Surrogate-model predictions

{"formula": "cubic BAs", "case": "Cl_{i}–Si_{As} complex", "xc": "surrogate HSE06 hybrid DFT", "pair binding energy (positive means attraction) for Si_{As} (q = -1) + Cl_{i} (q = 0) → (Si_{As}-Cl_{i}) (q = -1) [eV]": 0.45}
{"formula": "4H-SiC", "sg": "P63mc, #186", "case": "Ni_{i}–Se_{Si} complex", "xc": "ML-predicted HSE06 hybrid DFT", "pair binding energy (positive means attraction) for Se_{Si} (q = +1) + Ni_{i} (q = 0) → (Se_{Si}-Ni_{i}) (q = +1) [eV]": 0.68}
{"formula": "molybdenite (MoS2)", "sg": "P63/mmc, #194", "case": "Na_{i}–Re_{Mo} complex", "xc": "ML-predicted HSE06 hybrid DFT", "pair binding energy (positive means attraction) for E_F at the VBM [eV]": -0.52}
{"formula": "monoclinic ZrO2", "sg": "P21/c", "case": "interstitial Cu next to interstitial H", "xc": "ML-estimated HSE06 hybrid DFT", "pair binding energy (positive means attraction) for Cu_{i} (q = +1) + H_{i} (q = -1) → (Cu_{i}-H_{i}) (q = 0) [eV]": 0.78}
{"formula": "cassiterite (SnO2)", "case": "Ge_{Sn}–C_{O} complex", "xc": "ML-predicted HSE06 hybrid DFT", "pair binding energy (positive means attraction) for C_{O} (q = +6) + Ge_{Sn} (q = 0) → (C_{O}-Ge_{Sn}) (q = +6) [eV]": 0.98}
{"formula": "corundum (Al2O3)", "case": "Ta_{Al}–C_{Al} complex", "xc": "ML-estimated HSE06 hybrid DFT", "pair binding energy (positive means attraction) for neutral defects [eV]": 3.33}
{"formula": "alpha-quartz SiO2", "case": "Li_{Si}–Al_{Si} complex", "xc": "surrogate HSE06 hybrid DFT", "pair binding energy (positive means attraction) for Al_{Si} (q = +1) + Li_{Si} (q = +1) → (Al_{Si}-Li_{Si}) (q = +2) [eV]": 1.64}
{"formula": "MgO", "sg": "Fm-3m", "case": "Mn on Mg's site next to interstitial Cu", "xc": "surrogate HSE06 hybrid DFT", "pair binding energy (positive means attraction) for E_F at midgap [eV]": 0.48}
{"formula": "beta-Ga2O3", "sg": "C2/m", "case": "Hf on Ga's site next to interstitial K", "xc": "estimated HSE06 hybrid DFT", "pair binding energy (positive means attraction) for neutral defects [eV]": -0.34}
{"formula": "c-BN", "case": "Mg_{B}–Cd_{B} complex", "xc": "ML-predicted HSE06 hybrid DFT", "pair binding energy (positive means attraction) for neutral defects [eV]": 0.91}
{"formula": "HfO2", "sg": "Pca21, #29", "case": "Cu_{i}–Sr_{Hf} complex", "xc": "surrogate HSE06 hybrid DFT", "pair binding energy (positive means attraction) for Sr_{Hf} (q = -2) + Cu_{i} (q = +1) → (Sr_{Hf}-Cu_{i}) (q = -1) [eV]": 0.62}
{"formula": "C", "sg": "Fd-3m", "case": "Pt on C's site next to interstitial C", "xc": "ML-HSE06 hybrid DFT", "pair binding energy (positive means attraction) for Pt_{C} (q = +1) + C_{i} (q = 0) → (Pt_{C}-C_{i}) (q = +1) [eV]": 4.08}
{"formula": "zincblende GaP", "sg": "F-43m, #216", "case": "Na_{i}–B_{Ga} complex", "xc": "estimated HSE06 hybrid DFT", "pair binding energy (positive means attraction) for B_{Ga} (q = 0) + Na_{i} (q = +1) → (B_{Ga}-Na_{i}) (q = +1) [eV]": -0.02}
{"formula": "InGaZnO4", "sg": "P2/m, #10", "case": "Vac_{Ga}–Ta_{Ga} complex, an ordered alloy", "xc": "ML-predicted HSE06 hybrid DFT", "pair binding energy (positive means attraction) for Ta_{Ga} (q = +2) + Vac_{Ga} (q = -2) → (Ta_{Ga}-Vac_{Ga}) (q = 0) [eV]": 2.23}
{"formula": "zincblende InP", "sg": "F-43m, #216", "case": "Si_{P}–Se_{P} complex", "xc": "estimated HSE06 hybrid DFT", "pair binding energy (positive means attraction) for neutral defects [eV]": 1.6}
{"formula": "2H-WS2", "case": "P_{W}–C_{W} complex", "xc": "ML-estimated HSE06 hybrid DFT", "pair binding energy (positive means attraction) for C_{W} (q = -1) + P_{W} (q = -1) → (C_{W}-P_{W}) (q = -2) [eV]": -0.3}